Surrogate-model predictions

I-42d CaGeN2(110) on R-3m RbSmO2(10-14); ML-estimated r2SCAN+rVV10; work of separation: 1.29 J/m²
L10 NbIr(100)/rock-salt LaBi(100) junction; ML-estimated r2SCAN+rVV10; work of separation: 2.55 J/m²
cubic YIr2(111)/C15 YPt2(111) junction; ML-estimated r2SCAN+rVV10; work of separation: 4.86 J/m²
Co(0001) on La-terminated X1 oxyorthosilicate-structured La2SiO5(010); ML-estimated r2SCAN+rVV10 (remark: this method failed a lab check: a work of adhesion's change between two substrates); work of separation: 1.16 J/m²